ML estimates for real and hypothetical materials (not calculations).

trigonal Sc10TiAg12Pd (space group P-3m1, No. 164) by ML-r²SCAN => resistivity times mean free path 17.5 ×10⁻¹⁶ Ω m²
tetragonal Li2CaY4Ho9 (space group P4mm, No. 99) by ML-r²SCAN => resistivity times mean free path 36.7 ×10⁻¹⁶ Ω m²
tetragonal TeLa8Co4 (space group P42/nnm, No. 134) by ML-r²SCAN => resistivity times mean free path 34.9 ×10⁻¹⁶ Ω m²
orthorhombic ScAgGaSn (space group Pmmm, No. 47) by ML-r²SCAN => resistivity times mean free path 13.9 ×10⁻¹⁶ Ω m²
rhombohedral Ba2InCu3SiSn6 (space group R3, No. 146) by ML-r²SCAN => resistivity times mean free path 36.6 ×10⁻¹⁶ Ω m²
orthorhombic YRh5 (space group Imma, No. 74) by ML-r²SCAN => resistivity times mean free path 9.0 ×10⁻¹⁶ Ω m²
Ca4LaAg5 (space group P4/mmm) by ML-r²SCAN => resistivity times mean free path 13.1 ×10⁻¹⁶ Ω m²
trigonal YMgPt2Ge2 (space group P-3m1, No. 164) by ML-r²SCAN => resistivity times mean free path 12.6 ×10⁻¹⁶ Ω m²
tetragonal GdHf4Fe5 (space group P4/mmm, No. 123) by ML-r²SCAN => resistivity times mean free path 21.1 ×10⁻¹⁶ Ω m²
hexagonal Ca2RhAgP2 (space group P-6m2, No. 187) by ML-r²SCAN => resistivity times mean free path 16.4 ×10⁻¹⁶ Ω m²
orthorhombic Hf4ZnN2 (space group Cmcm, No. 63) by ML-r²SCAN => resistivity times mean free path 20.4 ×10⁻¹⁶ Ω m²
tetragonal Fr2NaEuI6 (space group I-42m, No. 121) by ML-r2SCAN+rVV10 => resistivity times mean free path 124 ×10⁻¹⁶ Ω m²
tetragonal LaNiGe (space group I41md, No. 109) by ML-r²SCAN => resistivity times mean free path 20.7 ×10⁻¹⁶ Ω m²
rhombohedral TiCo3Cu7 (space group R-3c, No. 167) by ML-r²SCAN => resistivity times mean free path 14.8 ×10⁻¹⁶ Ω m²
orthorhombic SnPd2 (space group Pnnm, No. 58) by ML-r2SCAN+rVV10 => resistivity times mean free path 15.4 ×10⁻¹⁶ Ω m²
cubic Zr6VCu3Mo2 (space group Fm-3m, No. 225) by ML-r²SCAN => resistivity times mean free path 18.5 ×10⁻¹⁶ Ω m²